{"formula": "monoclinic Fe2AgNaS4", "sg": "Pc", "xc": "ML-HSE06 hybrid DFT", "predicted band gap [eV]": 2.1}
{"formula": "monoclinic Pt2SiP6", "sg": "P21/c", "xc": "ML-r2SCAN meta-GGA", "predicted band gap [eV]": 0.4}
{"formula": "a-Si0.74Ti0.17Al0.09O1.955", "xc": "ML-r²SCAN+rVV10", "remark": "a learned potential made the glass", "Young's modulus [GPa]": 66}
{"formula": "monoclinic TiCu2K2Se4", "sg": "P2/c", "xc": "ML-r2SCAN meta-GGA", "hole mass [m_e]": 1.3}
{"formula": "tetragonal InCoLuN", "sg": "P4/nmm", "case": "neutral N vacancy (V_N), N-rich chemical potentials", "xc": "ML-r2SCAN meta-GGA", "formation energy [eV]": 2.9}
{"formula": "monoclinic PuY4Ce3Na6Rb2S16", "sg": "P2/m", "xc": "ML-HSE06 hybrid DFT", "electronic permittivity": 4.3}
{"formula": "a-In0.6Ga0.27Zr0.13O1.565", "xc": "ML-r²SCAN+rVV10", "remark": "a learned potential made the glass", "formation energy [eV/atom]": -2.1}
{"formula": "BaCaF4", "sg": "I41/amd", "xc": "ML-HSE06 hybrid DFT", "electronic permittivity": 2.2}